Q: What does ML-r2SCAN+rVV10 give for Ba16H19NaN2O (P-1)?
A: The electron effective mass m* is 1.2 m_0.

Task: estimate the ML-r2SCAN+rVV10 result for Ba5GeSb2 (Pnma).
Answer: electron effective mass m* 0.7 m_0

Task: estimate the ML-r2SCAN+rVV10 result for AgOsH2Br8 (C2/m).
Answer: electron effective mass m* 1.9 m_0

Task: estimate the ML-r2SCAN result for the scandium sulfide Sc2S3 (P21/m).
Answer: electron effective mass m* 0.9 m_0

Q: What does ML-r2SCAN give for the cadmium zinc telluride CdZn4Te5 (P3m1)?
A: The electron effective mass m* is 0.12 m_0.

Task: estimate the ML-r2SCAN result for Cs2RbLaI3F3 (Pnma).
Answer: electron effective mass m* 9 m_0

Task: estimate the ML-r2SCAN result for K3LaSi2O7 (P63/mcm).
Answer: electron effective mass m* 0.6 m_0

Q: What does ML-r2SCAN+U give for the manganese chromium fluoride MnCrF6 (R-3)?
A: The electron effective mass m* is 4 m_0.

Q: What does ML-r2SCAN give for the indium gallium tin fluoride InGaSnF6 (P3m1)?
A: The electron effective mass m* is 0.9 m_0.

Task: estimate the ML-r2SCAN+U result for the silver magnesium manganese oxide Ag2MgMn2O6 (R-3).
Answer: electron effective mass m* 1.9 m_0

Q: What does ML-r2SCAN give for Ti2O(TaO4)2 (P-1)?
A: The electron effective mass m* is 2.5 m_0.

Q: What does ML-r2SCAN+rVV10 give for C14H8Cu2N2O10 (P-1)?
A: The electron effective mass m* is 14 m_0.

Task: estimate the ML-r2SCAN+rVV10 result for the francium silver indium bromide Fr2AgInBr6 (Fm-3m).
Answer: electron effective mass m* 0.19 m_0

Task: estimate the ML-r2SCAN+rVV10 result for RbSr2AlInBrO5 (P3).
Answer: electron effective mass m* 0.4 m_0

Task: estimate the ML-r2SCAN+rVV10 result for Sn3S2BrCl (P4/m).
Answer: electron effective mass m* 0.4 m_0

Q: What does ML-r2SCAN give for the lanthanum titanium oxide La2Ti4O11 (C2/c)?
A: The electron effective mass m* is 7 m_0.